CuHf3O6 in R3, (0001) surface by ML-r2SCAN → E_surf 0.7 J m⁻²
interface between CuZn(110) and PbF2(110) by ML-r²SCAN+rVV10 (remark: this method failed a lab check) → work of interfacial separation per unit area 0.5 J m⁻²
HNaSeZn in R-3m by ML-HSE06 → estimated E_g 3.1 eV
Mn2SnS4 in Pnma, neutral Mn vacancy, Mn-rich by ML-r2SCAN → formation energy 2.7 eV
La0.5Y0.5Al0.5In0.5O3/YScO3 heterostructure, strained to NdGaO3 (001) by an ML model of a dielectric-dependent hybrid + spin-orbit coupling (remark: this method failed a lab check) → VBO (La0.5Y0.5Al0.5In0.5O3 relative to YScO3) -0.2 eV
K2Pt(111) (Fm-3m)/LiCoO2(0001) (R-3m) by ML-r²SCAN+rVV10 with HSE06 band edges → VBO (K2Pt relative to LiCoO2) 1.4 eV
As6BBa3CuRh7 in R3m by ML-r2SCAN → plasma frequency 3.0 eV
amorphous Se82P18 by ML-r²SCAN+rVV10 (remark: a learned potential made the glass) → ΔE_form 0.1 eV atom⁻¹
amorphous LuO0.61N0.59 by ML-r²SCAN+rVV10 (remark: a learned potential made the glass) → ΔE_form -2.5 eV atom⁻¹
AcOF in R-3m, La on Ac's site, in the growth that favours it most by ML-r²SCAN with HSE06 band edges (remark: further charges may be stable) → formation energy with the Fermi level at midgap 0.1 eV
AlMg3 (0001) surface in P-6m2 by ML-RPBE → ΔE_O (RPBE) -1.6 eV
NdOBr(001) (P4/nmm)/SrSiO3(10-1) (C2/c) by ML-r²SCAN+rVV10 with HSE06 band edges (remark: 4f levels left out) → VBO (NdOBr relative to SrSiO3) 0.8 eV